Machine-learning estimates, not calculations

compound	functional	work of separation [J/m²]
P4/mmm CoPt(100) on P-3m1 Sb2Te(0001)	ML-estimated r2SCAN+rVV10	2.26
hexagonal Ti(10-10) on an orthorhombic BaAg2(011) substrate	ML-estimated r2SCAN+rVV10	2.06